Machine-learning estimates, not calculations

estimated r2SCAN+rVV10 gives P6_222 NbGe2(10-10) grown on F-43m AlAs(110) (remark: this method failed a lab check: work of separation) an interface separation energy of 1.44 J m⁻².